Approximate values from a learned model for real and hypothetical materials (not first-principles results)

amorphous Al2O3 with a CoGa metal gate | ML-r²SCAN (remark: a learned potential made the glass; this method failed a lab check) | eWF: 4.04 eV
amorphous HfO2 with a CoRh metal gate, with 2 O/nm² at the interface | ML-r²SCAN (remark: a learned potential made the glass; this method failed a lab check) | eWF: 4.93 eV
amorphous ZrO2 with a Ti3W metal gate | ML-r²SCAN (remark: a learned potential made the glass; this method failed a lab check) | eWF: 3.76 eV
amorphous HfO2 with a Ni3Ir metal gate, with 2 O/nm² at the interface | ML-r²SCAN (remark: a learned potential made the glass; this method failed a lab check) | eWF: 4.81 eV
IrY on amorphous ZrO2 | ML-r²SCAN (remark: a learned potential made the glass; this method failed a lab check) | eWF: 3.62 eV
amorphous Al2O3 with an AlTl metal gate | ML-r²SCAN (remark: a learned potential made the glass; this method failed a lab check) | eWF: 3.64 eV
amorphous Al2O3 with a crystalline Tl metal gate, with 2 O/nm² at the interface | ML-r²SCAN (remark: a learned potential made the glass; this method failed a lab check) | eWF: 4.56 eV
amorphous HfO2 with a Pb3Mo metal gate | ML-r²SCAN (remark: a learned potential made the glass; this method failed a lab check) | eWF: 4.10 eV
amorphous ZrO2 with a Pt3Cd metal gate | ML-r²SCAN (remark: a learned potential made the glass; this method failed a lab check) | eWF: 4.68 eV
amorphous Al2O3 with a Mg3Sn metal gate | ML-r²SCAN (remark: a learned potential made the glass; this method failed a lab check) | eWF: 3.35 eV
amorphous ZrO2 with a crystalline Rh metal gate, with 4.5 O/nm² at the interface | ML-r²SCAN (remark: a learned potential made the glass; this method failed a lab check) | eWF: 5.47 eV
amorphous SiO2 with a Ta3Co metal gate | ML-r²SCAN (remark: a learned potential made the glass; this method failed a lab check) | eWF: 4.02 eV
crystalline IrC on amorphous Al2O3 with 2 O/nm² between them | ML-r²SCAN (remark: a learned potential made the glass; this method failed a lab check) | eWF: 5.12 eV
crystalline Ti3ScN4 on amorphous HfO2 with 4.5 O/nm² between them | ML-r²SCAN (remark: a learned potential made the glass; this method failed a lab check) | eWF: 4.76 eV
amorphous HfO2 with a crystalline Al3TiN4 metal gate | ML-r²SCAN (remark: a learned potential made the glass; this method failed a lab check) | eWF: 3.51 eV
amorphous ZrO2 with a HfSi metal gate | ML-r²SCAN (remark: a learned potential made the glass; this method failed a lab check) | eWF: 3.77 eV
amorphous ZrO2 with a crystalline HfW metal gate | ML-r²SCAN (remark: a learned potential made the glass; this method failed a lab check) | eWF: 3.62 eV
amorphous HfO2 with a crystalline Nb3TaN4 metal gate, with 4.5 O/nm² at the interface | ML-r²SCAN (remark: a learned potential made the glass; this method failed a lab check) | eWF: 4.76 eV
amorphous HfO2 with a Ru3Pt metal gate, with 4.5 O/nm² at the interface | ML-r²SCAN (remark: a learned potential made the glass; this method failed a lab check) | eWF: 5.26 eV
amorphous Al2O3 with a Sr3Ca metal gate, with 2 O/nm² at the interface | ML-r²SCAN (remark: a learned potential made the glass; this method failed a lab check) | eWF: 3.20 eV
amorphous Al2O3 with a crystalline AlNb metal gate, with 4.5 O/nm² at the interface | ML-r²SCAN (remark: a learned potential made the glass; this method failed a lab check) | eWF: 4.02 eV
crystalline VN on amorphous HfO2 with 2 O/nm² between them | ML-r²SCAN (remark: a learned potential made the glass; this method failed a lab check) | eWF: 4.76 eV
amorphous HfO2 with a largely disordered AlBe metal gate | ML-r²SCAN (remark: a learned potential made the glass; this method failed a lab check) | eWF: 3.54 eV
Mg3Sc on amorphous HfO2 | ML-r²SCAN (remark: a learned potential made the glass; this method failed a lab check) | eWF: 3.28 eV
amorphous SiO2 with a largely disordered CaSr metal gate | ML-r²SCAN (remark: a learned potential made the glass; this method failed a lab check) | eWF: 2.87 eV
amorphous SiO2 with a crystalline Pd3WN4 metal gate | ML-r²SCAN (remark: a learned potential made the glass; this method failed a lab check) | eWF: 4.37 eV
Ru3Mo on amorphous HfO2 | ML-r²SCAN (remark: a learned potential made the glass; this method failed a lab check) | eWF: 4.25 eV
amorphous Al2O3 with a crystalline Ag3Ti metal gate | ML-r²SCAN (remark: a learned potential made the glass; this method failed a lab check) | eWF: 4.10 eV
TcMo on amorphous ZrO2 | ML-r²SCAN (remark: a learned potential made the glass; this method failed a lab check) | eWF: 4.10 eV
amorphous ZrO2 with an Ag3Y metal gate | ML-r²SCAN (remark: a learned potential made the glass; this method failed a lab check) | eWF: 3.64 eV
amorphous Al2O3 with an Y3W metal gate | ML-r²SCAN (remark: a learned potential made the glass; this method failed a lab check) | eWF: 3.38 eV
amorphous HfO2 with a Zr3Sr metal gate, with 7 O/nm² at the interface | ML-r²SCAN (remark: a learned potential made the glass; this method failed a lab check) | eWF: 3.26 eV